Surrogate-model predictions

With ML-HSE06, we obtain for a complex of a single Ag atom replacing Ga and S on the As sublattice at nearest-neighbour separation in zinc-blende GaAs [F-43m] a fixed-charge binding energy (q = 0) of 0.78 eV.